orthorhombic ZnPd2La in Pnma was studied in ML-r2SCAN, where its Debye temperature equals 216 K.